# Output of a DFT surrogate for possibly hypothetical materials (not calculations)

Compound & Space group & System & Functional & Remark & Result \\
\hline
Sr5Hf2As7 & P-1 & As vacancy & ML-HSE06 & further charges may be stable & transition level above valence band (+1/0) 0.90 eV \\
Si$_{0.64}$Al$_{0.36}$O$_{0.45}$N$_{0.913}$ glass & - & - & ML-r2SCAN & a learned potential made the glass & static dielectric constant 8.5 \\